# Surrogate-model predictions for real and hypothetical materials (not simulated directly)

Ga$_{12}$Al$_{3}$BP$_{16}$ (I$\bar{4}$3m, #217), O at the P position by ML-HSE06 (remark: further charges may be stable) => transition level above valence band (+1/0) 1.3 eV
ZnTaO$_{3}$F (P$\bar{1}$, #2), Cl at the O position by ML-HSE06 (remark: further charges may be stable) => transition level above valence band (+1/0) 4.9 eV
InSiO$_{3}$ (P$\bar{3}$1m, #162), Cl at the O position by ML-DD-RSH-CAM (remark: further charges may be stable) => transition level above valence band (+1/0) 4.7 eV
CaMoO$_{3}$(SeO$_{3}$) (P2$_{1}$/c, #14), native O interstitial by ML-HSE06 (remark: further charges may be stable) => transition level above valence band (+1/0) 1.3 eV
copper(I) vanadate (Cu$_{3}$VO$_{4}$) (Cm, #8), native O interstitial by ML-r2SCAN with HSE06 band edges (remark: further charges may be stable) => transition level above valence band (+1/0) 0.5 eV
ZnGaSiTeAs2 (P-1), O on As's site by ML-r2SCAN+rVV10 with HSE06 band edges (remark: further charges may be stable) => transition level above valence band (+1/0) 0.6 eV
Ca2VN3 (C2/c), S on N's site by ML-HSE06 (remark: further charges may be stable) => transition level above valence band (+1/0) 1.8 eV
InAl4P5 (Imm2), interstitial Al by ML-HSE06 (remark: further charges may be stable) => transition level above valence band (+1/0) 2.3 eV
Ba$_{2}$VN$_{3}$ (Cmce, #64), Ni at the vanadium position by ML-r2SCAN with HSE06 band edges (remark: further charges may be stable) => transition level above valence band (+1/0) 1.5 eV
KAc$_{3}$GeTe$_{3}$ (I4$_{1}$32, #214), Ba at the K position by ML-HSE06 (remark: further charges may be stable) => transition level above valence band (+1/0) 0.8 eV
Cs$_{2}$Te$_{3}$ (Cmc2$_{1}$, #36), interstitial H atom by ML-r2SCAN+rVV10 with HSE06 band edges (remark: further charges may be stable) => transition level above valence band (+1/0) 0.7 eV
silver ditungstate (Ag$_{2}$W$_{2}$O$_{7}$) (P$\bar{1}$, #2), N at the O position by ML-r2SCAN with HSE06 band edges (remark: further charges may be stable) => transition level above valence band (+1/0) 0.4 eV
HfSnSi2O7 (C2), Nb on Hf's site by ML-DD-RSH-CAM (remark: further charges may be stable) => transition level above valence band (+1/0) 2.1 eV
BaPbLa$_{2}$Ga$_{2}$O$_{8}$ (Ama2, #40), Ba on the Pb site by ML-r2SCAN with HSE06 band edges (remark: further charges may be stable) => transition level above valence band (+1/0) 0.7 eV
NaGdSe$_{2}$ (R$\bar{3}$m, #166), native Gd interstitial by ML-DD-RSH-CAM (remark: further charges may be stable) => transition level above valence band (+1/0) 3.0 eV
HoAuS$_{2}$ (Pnma, #62), native Ho interstitial by ML-r2SCAN with HSE06 band edges (remark: further charges may be stable; 4f levels left out) => transition level above valence band (+1/0) 2.4 eV
GaAs (F-43m), S on As's site by ML-DD-RSH-CAM (remark: further charges may be stable) => transition level above valence band (+1/0) 1.5 eV
MoSe2 (R3m), Mn on Mo's site by ML-r2SCAN+rVV10 with HSE06 band edges (remark: further charges may be stable) => transition level above valence band (+1/0) 0.2 eV
copper aluminum oxide (CuAlO$_{2}$) (P6$_{3}$/mmc, #194), Rh at the Al position by ML-r2SCAN with HSE06 band edges (remark: further charges may be stable) => transition level above valence band (+1/0) 0.7 eV
Mg$_{2}$CdTe$_{3}$ (Cc, #9), Ga at the Mg position by ML-r2SCAN+rVV10 with HSE06 band edges (remark: further charges may be stable) => transition level above valence band (+1/0) 2.1 eV
BiMgO(PO$_{4}$) (P2$_{1}$/c, #14), native O interstitial by ML-r2SCAN with HSE06 band edges (remark: further charges may be stable) => transition level above valence band (+1/0) 1.0 eV
CdInPSe (R3m, #160), Pr at the Cd position by ML-HSE06 (remark: further charges may be stable; 4f levels left out) => transition level above valence band (+1/0) 1.4 eV
barium zirconium sulfide (BaZrS$_{3}$) (Pnma, #62), Cl at the S position by ML-r2SCAN+rVV10 with HSE06 band edges (remark: further charges may be stable) => transition level above valence band (+1/0) 1.8 eV
Zn$_{2}$GeSiN$_{4}$ (I$\bar{4}$, #82), N vacancy defect by ML-r2SCAN with HSE06 band edges (remark: further charges may be stable) => transition level above valence band (+1/0) 3.1 eV